crystal; symmetry; system; theory; remark; result
NiCo2W2TaB3; No. 62; neutral Co vacancy, Co-rich; ML-r²SCAN; -; E_form 2.14 eV
Ca3N2 (calcium nitride); No. 206; O-for-N substitution; ML-r2SCAN with HSE06 band edges; further charges may be stable; (0/+) thermodynamic transition level above the valence band edge 2.10 eV